Worth remembering: K₂SiP₄O₁₃ has an ML-estimated coefficient of thermal expansion of 16 10⁻⁶/K. Worth remembering: B₀.₉₂C₀.₀₈ has an ML-estimated coefficient of thermal expansion of 4.8 10⁻⁶/K. Worth remembering: VHS₂ has an ML-estimated coefficient of thermal expansion of 16 10⁻⁶/K.